Estimates for ideal, clean interfaces

Pm-3m TiRe(110) on P21/c LaTaO4(100); surrogate r2SCAN+rVV10 (remark: this method failed a lab check: work of separation); work of separation W_sep 1.7 J/m2
ζ-Fe2N-structured Mo2C(101)/Na(110) interface; surrogate r2SCAN+rVV10 (remark: this method has passed no lab check, and failed one on pairs that react); work of separation W_sep 1.4 J/m2
zircon-structured ZrSiO4(101)/Al(001) interface; surrogate r2SCAN+rVV10 (remark: this method failed a lab check: a work of adhesion's change between two substrates); work of separation W_sep 1.4 J/m2
Pm-3m NdHg(110)/I4/mmm Gd2BiO2(001) interface; surrogate r2SCAN+rVV10; work of separation W_sep 2.2 J/m2
Fm-3m Rh(111)/Pnma Co2Si(100) interface; surrogate r2SCAN+rVV10; work of separation W_sep 4.7 J/m2
P-6m2 MoP(0001) on Pm-3m VIr3(100); surrogate r2SCAN+rVV10; work of separation W_sep 6.5 J/m2
Fm-3m Co2FeAl(110)/F-43m NiMnSb(110) interface; surrogate r2SCAN+rVV10; work of separation W_sep 4 J/m2
P63/mmc Be(10-10)/Pbam Bi2Al4O9(100) interface; surrogate r2SCAN+rVV10 (remark: this method failed a lab check: work of separation); work of separation W_sep 0.9 J/m2
P63/mmc WSe2(0001) on Pm-3m Ca3BiN(110); surrogate r2SCAN+rVV10; work of separation W_sep 0.6 J/m2
P63/mmc Re(10-11)/Fm-3m TaC(100) interface; surrogate r2SCAN+rVV10; work of separation W_sep 3.6 J/m2
P4/mbm Mo3B2(100)/Pmmn CuTe(001) interface; surrogate r2SCAN+rVV10; work of separation W_sep 2.1 J/m2
CuAu(101) on TiSi2(001) (C54 structure); surrogate r2SCAN+rVV10 (remark: this method has passed no lab check, and failed one on pairs that react); work of separation W_sep 2.8 J/m2